Surrogate-model predictions

rutile SnO2, C-F pair (C_O–F_O) by estimated HSE06 (remark: shallow levels aren't counted) -> transition level above valence band (+5/+3) 1.11 eV
4H-SiC in #186, Be-Cr pair (Be_Si–Cr_i) by ML-estimated HSE06 (remark: shallow levels aren't counted) -> transition level above valence band (0/-1) 2.14 eV